Surrogate-model predictions

crystal & method & remark & ideal work of separation [J m-2] \\
\hline
Cr$_2$AlC(0001)/RuAl(110) & ML-estimated r²SCAN+rVV10 & - & 5.6 \\
Pm-3m Fe4N(111) on R-3m TlBiTe2(01-12) & ML-estimated r²SCAN+rVV10 & this method failed a lab check: work of separation & 1.7 \\
ZnAl$_2$S$_4$(100)/Ca$_4$As$_2$O(001) & ML-estimated r²SCAN+rVV10 & - & 0.7 \\
ZnWO$_4$(110)/CaGeN$_2$(100) & ML-estimated r²SCAN+rVV10 & - & 2.7 \\
Pm-3m LuMg(111) on Fd-3m TiW(110) [bcc (110)] & ML-estimated r²SCAN+rVV10 & - & 2.6 \\
TiAl$_3$(112)/ScSb(100) & ML-estimated r²SCAN+rVV10 & - & 1.6 \\
TiW(111) [bcc (111)]/Sb$_2$AsS$_2$(20$\bar{1}$) & ML-estimated r²SCAN+rVV10 & this method failed a lab check: work of separation & 3.5 \\
InAs(110)/ScTaO$_4$(110) & ML-estimated r²SCAN+rVV10 & - & 0.5 \\
interface between Mg(0001) and B-terminated TaB$_2$(0001) & ML-estimated r²SCAN+rVV10 & this method has passed no lab check, and failed one on pairs that react & 2.7 \\
Ir$_2$P(110)/CoGe$_2$(110) & ML-estimated r²SCAN+rVV10 & - & 3.4 \\
Ti$_2$AlN(0001)/TaO$_2$(100) & ML-estimated r²SCAN+rVV10 & - & 4.4 \\
Pbcn V2C(010) on P6/mmm BaAg5(0001) & ML-estimated r²SCAN+rVV10 & - & 2.3 \\
TiIr$_3$(100)/K$_2$HgO$_2$(001) & ML-estimated r²SCAN+rVV10 & this method failed a lab check: work of separation & 0.7 \\
TiSi(001)/FeAl$_6$(100) & ML-estimated r²SCAN+rVV10 & - & 2.4 \\
TiTc(100)/CuAl(11$\bar{2}$) & ML-estimated r²SCAN+rVV10 & - & 4.2 \\
BaNb$_7$O$_9$(001)/Ru(0001) & ML-estimated r²SCAN+rVV10 & - & 1.8 \\
ZrIr$_3$(100)/hexagonal Co(0001) & ML-estimated r²SCAN+rVV10 & - & 4.6 \\
Nb$_2$B$_3$(010)/cubic C(110) & ML-estimated r²SCAN+rVV10 & this method failed a lab check: work of separation & 4.9 \\
CuPd(110) on W-ended WC(0001) (tungsten carbide structure) & ML-estimated r²SCAN+rVV10 & this method has passed no lab check, and failed one on pairs that react & 4.6 \\
Sc$_2$C(01$\bar{1}$1)/SrTiO$_3$(110) & ML-estimated r²SCAN+rVV10 & this method failed a lab check: work of separation & 2.1 \\
Mg$_3$Sb$_2$(0001)/tetragonal GeO$_2$(101) & ML-estimated r²SCAN+rVV10 & - & 1.9 \\
FeAl$_3$Si$_2$(001)/SmSF(001) & ML-estimated r²SCAN+rVV10 & this method failed a lab check: work of separation & 1.4 \\
interface between Ag(111) and Ta$_2$Si(101) & ML-estimated r²SCAN+rVV10 & this method has passed no lab check, and failed one on pairs that react & 2.5 \\
C2/m Pt3Si(110) on Pnma YCrO3(110) & ML-estimated r²SCAN+rVV10 & this method failed a lab check: work of separation & 2.2 \\